Machine-learning estimates, not calculations

compound; method; remark; work of separation [J/m²]
cubic Fe(100)/trigonal Nd2O2S(0001); ML-predicted r2SCAN+rVV10; this method failed a lab check: work of separation; 1.5
rhombohedral Pd20Te7(11-20)/cubic CaF2(111); ML-predicted r2SCAN+rVV10; this method failed a lab check: work of separation; 0.4
PtSi(011) (MnP structure) covered by Al3Sc(111); ML-predicted r2SCAN+rVV10; this method has passed no lab check, and failed one on pairs that react; 2.5
P63/mmc Ti2GaN(0001) on P-3m1 La2O3(0001); ML-predicted r2SCAN+rVV10; this method failed a lab check: work of separation; 2.2